crystal  space group  method  m_e* [m_0]
BS₄F₁₃  P3m1, No. 156  ML-r²SCAN+rVV10  8.9
RbPdH  Cmcm  ML-r²SCAN+rVV10  0.59
ThRaTl₂Se₄  P2/m, No. 10  ML-r²SCAN+rVV10  0.92
Ta₃CuO₈  Pmma, No. 51  ML-r²SCAN  1.21
RhCuNaF₆  P4₂nm, No. 102  ML-r²SCAN  13.0
TaMgCsCl₆  P312, No. 149  ML-r²SCAN+rVV10  11.3
CsNaSnSe3  C2/c  ML-r²SCAN+rVV10  0.43
Sn₂Ag₃Ca₂CsBr₁₂  C2/c, No. 15  ML-r²SCAN+rVV10  0.79